## C18H12N2O4 in P-1
ML-r2SCAN results
low-frequency dielectric constant: 4.4